Recall: the ML-estimated melting point of TbRb3Cl6 is 1066 kelvins.
Recall: the ML-estimated melting point of Au2AgAlYb is 1125 kelvins.
Recall: the ML-estimated melting point of Y3Na2 is 657 kelvins.
Recall: the ML-estimated melting point of CuRbBr3 (space group C2) is 947 kelvins.
Recall: the ML-estimated melting point of Ta6Zr3Ce2O24 is 2032 kelvins.